Surrogate-model predictions (not first-principles results)

Crystal & Space group & Method & ε$_{1}$ at 633 nm \\
\hline
orthorhombic La$_{6}$Pd$_{5}$ & Immm, #71 & ML-DFT-r2SCAN & -2.4 \\
monoclinic Hf$_{9}$Ni$_{6}$As$_{21}$P$_{2}$Pd & C2/m, #12 & ML-DFT-r2SCAN & 5.8 \\
PuNI & P4/nmm & ML-r2SCAN+rVV10 & 4.8 \\
rhombohedral ScZn$_{9}$Ni$_{10}$Pd$_{9}$ & R$\bar{3}$m, #166 & ML-DFT-r2SCAN & -7.0 \\
orthorhombic Sr$_{2}$Mn$_{2}$Bi & Immm, #71 & ML-r2SCAN+rVV10 & 4.8 \\
rhombohedral PrYAl$_{2}$Ga$_{4}$Ir$_{2}$ & R$\bar{3}$m, #166 & ML-DFT-r2SCAN & 0.8 \\
monoclinic Ag$_{2}$Te$_{5}$Ni$_{5}$ & C2/m, #12 & ML-DFT-r2SCAN & -3.6 \\
Ca9HfZrAg10 & I4mm & ML-DFT-r2SCAN & -7.9 \\
monoclinic Ta$_{2}$Si$_{2}$Mo$_{3}$ & C2/m, #12 & ML-DFT-r2SCAN & 4.9 \\
hexagonal Ba$_{5}$Mg$_{4}$Ga & P6/mmm, #191 & ML-DFT-r2SCAN & -4.0 \\
orthorhombic AgAu$_{2}$Bi$_{4}$ & Pmm2, #25 & ML-r2SCAN+rVV10 & -16.3 \\
rhombohedral LaScS$_{2}$ & R$\bar{3}$m, #166 & ML-DFT-r2SCAN & -4.3 \\